# A fitted model's guesses (not first-principles results)

| compound | symmetry | method | interband contribution to ε_2 at 0.75 eV |
|---|---|---|---|
| Cu2MgSe | P4/mmm, no. 123 | ML-r2SCAN | 8 |
| Mg3Zn4Bi2 | C2/m | ML-r2SCAN+rVV10 | 32 |
| Rh3IrP2 | C2/m, no. 12 | ML-r2SCAN | 43 |
| In2Au9La | R-3m, no. 166 | ML-r2SCAN | 62 |
| Au2Ta4CN | P-3m1, no. 164 | ML-r2SCAN | 34 |
| ZrAl3V6Ge2 | R3 | ML-r2SCAN | 45 |
| ordered V6Si0.5Ge0.5As | Pm-3, no. 200 | ML-r2SCAN | 45 |
| CsMo3Se3 | P63/m | ML-r2SCAN+rVV10 | 0.26 |